# Neural-network predictions for real and hypothetical materials

We ran ML-r²SCAN on Ni₃Al₈ (131) in Cmmm and found that its E_vac − E_F is 4.39 eV.

We ran ML-r²SCAN on Fe₇₀Nb₆Si₁₉B₅ amorphous alloy (at.%) (remark: a learned potential made the glass) and found that its mass density (ρ) is 7.04 g/cc.